Crystal; Symmetry; Case; Theory; Remark; Result
solid solution of hafnium in titanium at a temperature of 450 K; -; -; ML-r²SCAN; -; grain boundary segregation free energy -0.15 eV
Y3MnZn9Cu5Au; P-421m, #113; (1 1 0)-oriented surface; ML-r²SCAN; -; surface energy 1.36 J m-2
SrAl2; Fd-3m; -; ML-r²SCAN; -; predicted E_g 0.00 eV
ZnHgSe2; I4mm, #107; -; ML-r2SCAN+rVV10; -; hole eff. mass 0.58 m0
a-Hf0.9Si0.1O2/single-layer WSe2 interface; -; -; ML-r2SCAN with hybrid band edges; "a learned potential made the glass; this method failed a lab check"; ΔE_c (barrier for electrons) 1.54 eV
amorphous Si0.94Ga0.06O1.97; -; -; ML-r²SCAN; a learned potential made the glass; per-atom formation energy -2.89 eV/atom
Co5Ti; C2/m, #12; -; ML-r²SCAN; -; B_0 189 GPa
Na3SbSe3; P213; (100) surface, from the bulk band edges; ML-r2SCAN+rVV10; -; ionization potential (IP) 4.97 eV
amorphous B0.58Zr0.22W0.2; -; -; ML-r²SCAN; "a learned potential made the glass; the modulus is about 15% above a fully relaxed glass's"; elastic modulus (E) 251 GPa
Ba2Sr3Zn3Cu8Au2; P-3m1, #164; -; ML-r²SCAN; -; B_0 46.4 GPa
ZrOsAu; Pnma, #62; (1 0 0)-oriented surface; ML-RPBE; -; E_ads(H) from RPBE -0.41 eV
La2O2(O2); C2/m, #12; -; ML-r²SCAN; -; average lattice thermal conductivity κ_L at room temperature without isotope scattering (Boltzmann transport equation, r2SCAN) 8.4 W/mK
rhombohedral Ga7Te10(01-12) on a monoclinic AlNbO4(001) substrate; -; -; ML-r2SCAN+rVV10 with HSE06 band edges; -; valence band offset of Ga7Te10 with respect to AlNbO4 3.70 eV
Ti5InNi7Ru; R-3m, #166; -; ML-r²SCAN; -; plasma frequency ω_p 2.51 eV
Ta2MoW3; Cmmm, #65; -; ML-r²SCAN; -; formation enthalpy -0.10 eV/atom
a-La0.7Sc0.3O1.5/single-layer MoS2 interface; -; -; ML-r2SCAN with hybrid band edges; "a learned potential made the glass; this method failed a lab check"; ΔE_c (barrier for electrons) 3.70 eV